Estimates, from a fitted model

Columns: ML-estimated band gap [eV]; ML-estimated formation enthalpy [eV/atom]
SnZr0.32Ti0.68Se3 0.69 -0.95
Mn0.9Ag0.1Se 2.4 -0.74
NaBiSeS 0.8 -0.75
BaMgGeSe4 2.5 -1.28
Cu2.1Zn1.04Se0.096Ge0.384Si0.48O4 2.3 -1.53
AlLaMnO4 3.6 -3.22
Ni3Ge2O7 3.7 -1.66
B0.75Sc0.25NbPb2O6 3.3 -2.28
ZnSn0.43Ge0.57P2 1.9 -0.29
Sr3Ga2P4 [C2/c] 1.6 -1.00
Al0.1B0.9As 1.8 -0.15
Cs2Sn0.95Te0.05Cl6 4.1 -1.76
Ag2Sr0.2Ba0.8GeS4 [I-42m] 2.0 -0.91
HC3S0.97O0.03I2N 1.8 0.21
CoSi3P2.7Pt0.3 1.0 -0.44
Y(BO2)3 7.1 -3.08
Bi0.13Y0.87VO4 3.3 -3.03
Ba2Al2Se5 3.3 -1.73
CsPr0.2Gd0.8Se2 2.9 -1.96
Al2O0.8Te2.2 [F-43m] 2.4 -1.22
La0.25Bi1.75SI2O11 3.8 -1.08
GaN0.91As0.09 2.5 -0.63
Ba4Sr2N4F5 [P-421c] 1.8 -2.42
MnSe0.8Te0.2 [F-43m] 2.6 -0.76